About these data: all values are estimated by a machine-learned model of the named method and are neither calculated nor measured. Some random noise has been added.

ML-estimated HSE06 neutral complex binding energy for a vacancy on the O sublattice paired with H on the O sublattice at nearest-neighbour distance in Si2N2O: 1.1 eV.
For the segregation energy (energy change on moving the dopant from inside the semiconductor to its most stable interface site) for the V/Si(110) heterointerface hosting one Cu atom in an interstitial position (remark: an idealized interface), the ML-estimated r2SCAN value is -1.4 eV.
With ML-estimated HSE06, the pairing energy (isolated neutral defects minus neutral pair, positive if bound) for a pair of adjacent defects in polar orthorhombic HfO2 comprising one Ni atom in place of a host Hf atom and interstitial H is 5.44 eV.
Applied to the Zn_Si substitutional defect at the interface that SiGe(110) forms with Hf2Au (remark: an idealized interface), ML-estimated r2SCAN gives the segregation energy (best interface site versus semiconductor bulk, negative values favour pile-up) as -1.20 eV.
For reference, the ML-estimated r2SCAN+rVV10 relaxed work of separation (cost per unit area of detaching the film, with the impurity on the more favourable face) for the RuAl(110)/Sr-ended orthorhombic perovskite-type SrHfO3(101) stack with 9.0e14 F atoms per square centimetre between the layers (remark: this method failed a lab check: a work of adhesion's change between two substrates) is 1.8 J/m².
Density functional theory with ML-estimated HSE06 puts the binding energy (drop in energy from two distant neutral defects to one neutral pair) for P on the S sublattice adjacent to an adsorbed vanadium atom in monolayer WS2 at about 2.7 eV.
ML-estimated r2SCAN | Na at an interstitial site at the interface between RhSn2 and Si(001) (remark: an idealized interface) | segregation energy | -2.0 eV
The ML-estimated r2SCAN functional places the interfacial segregation energy for an extra B atom between lattice sites at the plane of contact between Pb and Ge(001) (remark: an idealized interface) at -2.7 eV.
Within the ML-estimated r2SCAN approximation, the segregation energy (energy change on moving the dopant from inside the semiconductor to its most stable interface site) for the Li/Si(111) heterointerface hosting a substitutional Te atom (remark: an idealized interface) takes the value about -3.0 eV.
According to ML-estimated r2SCAN, the dopant segregation energy (positive if the dopant prefers the semiconductor interior to every interface site) for an extra Na atom between lattice sites at the La2Ni3/Ge(110) interface (remark: an idealized interface) equals -0.3 eV.
Modelling TiN(001) bonded to CrB-type NbB(010) with O at a coverage of 1/4 ML in between (remark: this method has passed no lab check, and failed one on pairs that react) with ML-estimated r2SCAN+rVV10, one finds that the interfacial work of separation (both surfaces relaxed, impurity retained by the one that binds it more strongly) is 1.7 J/m².
Going by ML-estimated r2SCAN+rVV10, the film-substrate work of separation (including relaxation, with the impurity remaining on the surface where it is more stable) for Cu(111)/corundum-type Al2O3(0001) with a sheet density of 5.1e14 Zr atoms per cm² between film and substrate (remark: this method failed a lab check: a work of adhesion's change between two substrates) should be about 2.8 J/m².
Within the ML-estimated HSE06 approximation, the pair binding energy for interstitial Pt with an interstitial vanadium atom as its nearest neighbour in quartz-type GeO2 (remark: all defects neutral) takes the value 2.3 eV.
According to ML-estimated HSE06, the defect-pair binding energy for MgO containing the Zn_i defect and an extra Hf atom between lattice sites as nearest neighbours (remark: all defects neutral) equals 3.68 eV.
The predicted segregation energy per atom (most stable interface position minus a position inside the semiconductor) for the Mo (bcc)/Si(111) interface with the Te-on-Si substitution (remark: an idealized interface), using ML-estimated r2SCAN, is about -1.34 eV.
The work of separation (relaxed separated slabs minus the joined interface, per unit area, with the impurity on its preferred side) obtained with ML-estimated r2SCAN for an interface holding 5.3 atoms/nm² of C between In(101) and orthorhombic perovskite-type YAlO3(100) (remark: not checked against measurements) is 0.39 J/m².
